Surrogate-model predictions

CuAu(101) coating on orthorhombic perovskite-type SrHfO3(001) | ML-estimated r2SCAN+rVV10 (remark: this method failed a lab check: a work of adhesion's change between two substrates) | separation work 1.05 J m⁻²